Surrogate-model predictions

ZrO2 [P42/nmc], Cr migration by the interstitial mechanism, tetragonal, charge +2 | ML-predicted r2SCAN | long-range migration barrier: 1.75 eV
zinc-blende GaP, Br on interstitial sites, q = -1 | ML-estimated r2SCAN | long-range migration barrier: 1.04 eV